Surrogate-model predictions (not simulated directly):

Calculations on amorphous W51Ni29Si20 oxynitride with 48% N with ML-r2SCAN with HSE06's shift (remark: a learned potential made the glass; this method failed a lab check) yield a refractive index (633 nm) of 2.295.
With ML-HSE06 with spin–orbit coupling, we obtain for gallium antimonide/CdSe0.4375S0.5625 (substrate: InAs(110)) a predicted band gap E_g of CdS0.5625Se0.4375 of 1.60 eV.